Machine-learning estimates, not calculations

CdTe in F-43m, -2 state of Sr substituting Cd and migrating via a Cd vacancy, zinc-blende by ML-predicted r2SCAN → rate-limiting migration barrier 1.48 eV
tetragonal SrTiO3, Ag_Ti-Sc_Sr pair by ML-HSE06 → binding energy (positive if they attract) (Ag_Ti(-1) + Sc_Sr(+1) → Ag_Ti–Sc_Sr(0)) 0.28 eV
zinc-blende ZnSe, P on the Zn site paired with a Zn vacancy carrying total charge +1 by estimated r2SCAN → long-range migration barrier 2.34 eV
wurtzite BeO, sulfur on the oxygen site next to a hydrogen atom at an interstitial site by ML-predicted HSE06 → binding energy with the Fermi level at the valence band's top -1.01 eV
fluorite CaF2, magnesium replacing a calcium atom next to tin replacing a calcium atom by surrogate HSE06 → binding energy (positive if they attract) (Mg_Ca(0) + Sn_Ca(0) → Mg_Ca–Sn_Ca(0)) 0.22 eV
diamond cubic Si in Fd-3m, interstitial Cu next to interstitial Fe by estimated HSE06 → energy gain upon Cu_i(0) + Fe_i(0) → Cu_i–Fe_i(0) 0.42 eV
zircon, ZrSiO4, nearest-neighbour configuration of a single C atom replacing O and substitutional Cu on the Zr site by ML-estimated HSE06 → neutral binding energy 6.79 eV
cubic Sc2O3 in Ia-3, single Be interstitial as a nearest neighbour of substitutional Mg on the Sc site by ML-estimated HSE06 → Fermi-level-dependent binding energy at the conduction band's bottom 0.2 eV